# Machine-learning estimates for possibly hypothetical materials

Pt3Sn(111) on ZnF2(100) (rutile structure) by ML-r²SCAN+rVV10 with HSE06 band edges -> electron injection barrier 1.55 eV
Pt$_3$Sn(111)/Nb$_2$O$_5$(111) by ML-r²SCAN+rVV10 with HSE06 band edges -> electron injection barrier 0.87 eV
CuZn(110)/MgF$_2$(101) by ML-r²SCAN+rVV10 with HSE06 band edges -> electron injection barrier 3.25 eV
Cu(001) on ThO2(110) (fluorite structure) by ML-r²SCAN+rVV10 with HSE06 band edges -> electron injection barrier 3.01 eV
NiAl(110)/Y$_2$SiO$_5$($\bar{1}$11) by ML-r²SCAN+rVV10 with HSE06 band edges -> electron injection barrier 2.72 eV
Ca(001) on BaSO4(001) (baryte structure) by ML-r²SCAN+rVV10 with HSE06 band edges -> electron injection barrier 1.81 eV
V(110) on Zr-ended SrZrO3(010) (orthorhombic perovskite structure) by ML-r²SCAN+rVV10 with HSE06 band edges -> electron injection barrier 1.21 eV
Os(0001)/GaN(10$\bar{1}$0) by ML-r²SCAN+rVV10 with HSE06 band edges -> electron injection barrier 1.50 eV
CuZn(110)/ZnF$_2$(100) by ML-r²SCAN+rVV10 with HSE06 band edges -> electron injection barrier 1.31 eV
Au(111)/LaScO$_3$(001) by ML-r²SCAN+rVV10 with HSE06 band edges -> electron injection barrier 3.26 eV
Ir(001)/corundum-structured In$_2$O$_3$(0001) by ML-r²SCAN+rVV10 with HSE06 band edges -> electron injection barrier -0.13 eV
RuAl(110)/CaO(001) by ML-r²SCAN+rVV10 with HSE06 band edges -> electron injection barrier 2.47 eV
Ni(001)/BaF$_2$(110) by ML-r²SCAN+rVV10 with HSE06 band edges -> electron injection barrier 3.48 eV
Na(110)/MgWO$_4$($\bar{1}$11) by ML-r²SCAN+rVV10 with HSE06 band edges -> electron injection barrier 0.29 eV
Sr(001)/corundum-structured Al$_2$O$_3$(0001) by ML-r²SCAN+rVV10 with HSE06 band edges -> electron injection barrier 2.66 eV
Rh(001)/MgAl$_2$O$_4$(001) by ML-r²SCAN+rVV10 with HSE06 band edges -> electron injection barrier 3.58 eV
CuZn(110) on LiF(001) (rock salt structure) by ML-r²SCAN+rVV10 with HSE06 band edges -> electron injection barrier 6.29 eV
Tl(0001)/WO$_3$($\bar{1}$01) by ML-r²SCAN+rVV10 with HSE06 band edges -> electron injection barrier 0.07 eV
Li(110) on Bi2O3(−101) (bismite structure) by ML-r²SCAN+rVV10 with HSE06 band edges -> electron injection barrier 0.76 eV
Zr(0001) on KBr(001) (rock salt structure) by ML-r²SCAN+rVV10 with HSE06 band edges -> electron injection barrier 1.20 eV
NiAl(110) on YVO4(100) (zircon structure) by ML-r²SCAN+rVV10 with HSE06 band edges -> electron injection barrier 0.31 eV
Pd(001) on ThO2(111) (fluorite structure) by ML-r²SCAN+rVV10 with HSE06 band edges -> electron injection barrier 3.06 eV
Pt(001)/Al$_2$SiO$_5$(101) by ML-r²SCAN+rVV10 with HSE06 band edges -> electron injection barrier 3.63 eV
K(110) on YF3(010) (β-YF3 structure) by ML-r²SCAN+rVV10 with HSE06 band edges -> electron injection barrier 1.89 eV